Surrogate-model predictions

Crystal & Functional & Remark & Result \\
\hline
TaN (100) (Fm$\bar{3}$m) deposited on Bi$_{3}$Se$_{4}$ (0001) (R$\bar{3}$m) & ML-estimated r2SCAN+rVV10 & - & work of interfacial separation 1.77 J m⁻² \\
P4/mmm FePt(101) on P63/mmc InSe(0001) & ML-estimated r2SCAN+rVV10 & this method failed a lab check: work of separation & work of interfacial separation 0.7 J m⁻² \\
RbI (100) (Fm$\bar{3}$m) deposited on ZrSe$_{3}$ (001) (P2$_{1}$/m) & ML-estimated r2SCAN+rVV10 & - & work of interfacial separation 0.25 J m⁻² \\
Ti$_{3}$AlC (100) (Pm$\bar{3}$m) deposited on Co$_{2}$FeAl (110) (Fm$\bar{3}$m) & ML-estimated r2SCAN+rVV10 & - & work of interfacial separation 3.86 J m⁻² \\
Fm-3m ZrC(100) on P42/mnm TiO2(100) & ML-estimated r2SCAN+rVV10 & this method failed a lab check: work of separation & work of interfacial separation 0.81 J m⁻² \\
Cr$_{3}$C$_{2}$ (001) (Pnma) deposited on InGaAs$_{2}$ (100) (P$\bar{4}$m2) [zincblende (110)] & ML-estimated r2SCAN+rVV10 & this method failed a lab check: work of separation & work of interfacial separation 2.49 J m⁻² \\
Ti$_{3}$SiC$_{2}$ (0001) (P6$_{3}$/mmc) deposited on ZnSe (110) (F$\bar{4}$3m) & ML-estimated r2SCAN+rVV10 & this method failed a lab check: work of separation & work of interfacial separation 2.71 J m⁻² \\
CuAu (101) (P4/mmm) deposited on Mo$_{3}$B$_{2}$ (110) (P4/mbm) & ML-estimated r2SCAN+rVV10 & - & work of interfacial separation 3.8 J m⁻² \\
Nb$_{3}$Al$_{2}$C (110) (P4$_{1}$32) deposited on PdCu$_{3}$ (110) (Pm$\bar{3}$m) & ML-estimated r2SCAN+rVV10 & - & work of interfacial separation 4.05 J m⁻² \\
RuB$_{2}$ (110) (Pmmn) deposited on V$_{3}$Ge (110) (Pm$\bar{3}$n) & ML-estimated r2SCAN+rVV10 & - & work of interfacial separation 5.37 J m⁻² \\
Hf (0001)–S-ended 211 MAX-structured Ti$_{2}$SC (0001) interface & ML-estimated r2SCAN+rVV10 & this method has passed no lab check, and failed one on pairs that react & work of separation (WoS) 3.46 J m⁻² \\
YB$_{6}$ (111) (Pm$\bar{3}$m) deposited on Na (111) (Im$\bar{3}$m) & ML-estimated r2SCAN+rVV10 & - & work of interfacial separation 0.92 J m⁻² \\
NbPd$_{3}$ (101) (I4/mmm) deposited on TaB (010) (Cmcm) & ML-estimated r2SCAN+rVV10 & - & work of interfacial separation 5.43 J m⁻² \\
NbB (010) (Cmcm) deposited on Bi$_{4}$Si$_{3}$O$_{12}$ (100) (I$\bar{4}$3d) & ML-estimated r2SCAN+rVV10 & this method failed a lab check: work of separation & work of interfacial separation 2.62 J m⁻² \\
Pm-3m YbPd(110) on P6222 NbGe2(0001) & ML-estimated r2SCAN+rVV10 & - & work of interfacial separation 2.45 J m⁻² \\
Na$_{2}$Te (110) (Fm$\bar{3}$m) deposited on LiOH (001) (P4/nmm) & ML-estimated r2SCAN+rVV10 & - & work of interfacial separation 0.32 J m⁻² \\
Pt$_{2}$Ge (10$\bar{1}$0) (P$\bar{6}$2m) deposited on TaSi$_{2}$ (10$\bar{1}$0) (P6$_{4}$22) & ML-estimated r2SCAN+rVV10 & - & work of interfacial separation 3.76 J m⁻² \\
HoS (100) (Fm$\bar{3}$m) deposited on FeSn (0001) (P6/mmm) & ML-estimated r2SCAN+rVV10 & - & work of interfacial separation 1.82 J m⁻² \\
PtSb (10$\bar{1}$0) (P6$_{3}$/mmc) deposited on ScPd$_{3}$ (110) (Pm$\bar{3}$m) & ML-estimated r2SCAN+rVV10 & - & work of interfacial separation 3.08 J m⁻² \\
Fd-3m SrPd2(110) on Fm-3m Au(110) & ML-estimated r2SCAN+rVV10 & - & work of interfacial separation 2.5 J m⁻² \\
Ti$_{3}$AlC (111) (Pm$\bar{3}$m) deposited on Ca$_{3}$VN$_{3}$ (010) (Cmcm) & ML-estimated r2SCAN+rVV10 & this method failed a lab check: work of separation & work of interfacial separation 1.85 J m⁻² \\
Ba$_{2}$PdF$_{6}$ (100) (Cmce) deposited on Cu$_{2}$CdSnTe$_{4}$ (001) (I$\bar{4}$2m) & ML-estimated r2SCAN+rVV10 & - & work of interfacial separation 0.51 J m⁻² \\
Bi$_{2}$Ir$_{2}$O$_{7}$ (100) (Fd$\bar{3}$m) deposited on NiSi (001) (Pnma) & ML-estimated r2SCAN+rVV10 & - & work of interfacial separation 3.26 J m⁻² \\
Zr$_{2}$Se (100) (Pnnm) deposited on ZrMo$_{2}$ (110) (Fd$\bar{3}$m) & ML-estimated r2SCAN+rVV10 & - & work of interfacial separation 2.79 J m⁻² \\
Sn (100) (I4$_{1}$/amd) deposited on MoP (10$\bar{1}$0) (P$\bar{6}$m2) & ML-estimated r2SCAN+rVV10 & - & work of interfacial separation 1.37 J m⁻² \\
K (110) (Im$\bar{3}$m) deposited on B$_{6}$As (10$\bar{1}$1) (R$\bar{3}$m) & ML-estimated r2SCAN+rVV10 & this method failed a lab check: work of separation & work of interfacial separation 1.28 J m⁻² \\
Pd(111) on In2O3(0001) (corundum structure) & ML-estimated r2SCAN+rVV10 & this method failed a lab check: a work of adhesion's change between two substrates & work of separation (WoS) 1.44 J m⁻² \\
Sc (0001)–δ-MoN-structured MoN (10$\bar{1}$1) interface & ML-estimated r2SCAN+rVV10 & this method has passed no lab check, and failed one on pairs that react & work of separation (WoS) 4.11 J m⁻² \\
ZnSe$_{2}$ (100) (Pa$\bar{3}$) deposited on YNiBi (110) (F$\bar{4}$3m) & ML-estimated r2SCAN+rVV10 & - & work of interfacial separation 2.07 J m⁻² \\
Pd$_{2}$B (101) (Pnnm) deposited on K$_{3}$P (10$\bar{1}$0) (P6$_{3}$/mmc) & ML-estimated r2SCAN+rVV10 & this method failed a lab check: work of separation & work of interfacial separation 1.14 J m⁻² \\
Pm-3m MgAg(110) on Fd-3m TiW(110) [bcc (110)] & ML-estimated r2SCAN+rVV10 & - & work of interfacial separation 3.17 J m⁻² \\
Pm-3m YbIn(100) on Im-3m W(111) & ML-estimated r2SCAN+rVV10 & - & work of interfacial separation 3.44 J m⁻² \\